Estimates for ideal, clean interfaces

Mo3Ge(100)/NdCd(110)
functional: ML-r2SCAN+rVV10
work of interfacial separation: 2.91 J/m²

Co2FeAl(111)/Th3N4(0001)
functional: ML-r2SCAN+rVV10
remark: this method failed a lab check: work of separation
work of interfacial separation: 3.25 J/m²